Neither calculated nor measured, every value below is a machine-learned model's estimate of what the named method would find. Some random noise has been added.

According to ML-HSE06, the pair binding energy (energy of the isolated neutral defects minus that of the neutral pair) for the first-neighbour pair formed by Si at a site normally held by Ge and substitutional Re on the Ge site in germanium equals 0.60 eV.
System: the 1NN complex of a single Cu interstitial with Bi on the Si sublattice in SiGe; functional: ML-HSE06; defect binding energy (pair and separate parts all uncharged, positive means bound): about 0.3 eV.
Density functional theory with ML-r2SCAN puts the interfacial work of separation for the Au(001)/Nb2C(01-12) (anti-CdI2 structure) interface after the addition of 4.3 atoms/nm² of O (remark: not checked against measurements) at 1.33 J/m2.
The ML-r2SCAN result for the relaxed work of adhesion of the Ag(111)/VSi2(11-21) (C40 structure) boundary decorated with O at a coverage of 0.57 ML (remark: not checked against measurements) is about 0.53 J/m².
The energy of segregation (dopant at the optimal interface site minus dopant in the semiconductor) for a single Ru interstitial placed at the TaCr2-on-Ge(001) interface (remark: an idealized interface), according to ML-r2SCAN, is -2.9 eV.
If ML-r2SCAN is used for Rh(111) bonded to Hf-ended orthorhombic perovskite-type SrHfO3(101) with an amount of B equivalent to 0.19 ML in between (remark: not checked against measurements), the resulting interfacial work of separation is about 1.68 J/m².
Our ML-r2SCAN estimate of the segregation energy per atom (most stable interface position minus a position inside the semiconductor) for Nb (bcc) on SiGe(001) with a single B atom replacing Si at the interface (remark: an idealized interface) is -0.63 eV.
The short answer is that the ML-HSE06 defect-pair binding energy (all species neutral, positive for attraction) for Br occupying one Si site as a nearest neighbour of Sc occupying one Si site in SiGe (F-43m) is 1.4 eV.
Entry for a complex of the Fe interstitial and vanadium substituting for Ge at nearest-neighbour separation in rutile GeO2: ML-HSE06 neutral-pair binding energy = about 1.5 eV.
Density functional theory with ML-HSE06 puts the association energy (energy released on pairing, with all species neutral) for the first-neighbour pair formed by the Au-on-Si substitution and one Pt atom in an interstitial position in SiGe (F-43m) at 1.5 eV.
Evaluating the interfacial segregation energy for substitutional In at the interface between TiN and Ge(110) (remark: an idealized interface) with ML-r2SCAN gives -1.4 eV.
The ML-HSE06 result for the defect-defect binding energy of the first-neighbour pair formed by Zr on the Si sublattice and Ni substituting for Si in SiGe, ordered as zinc blende (the real alloy is random) (remark: all defects neutral) is 1.30 eV.
In the case of S at an interstitial site at the boundary between SiGe(001) and a film of Yb3Ge5 (remark: an idealized interface), the interface segregation energy from ML-r2SCAN is -5.80 eV.
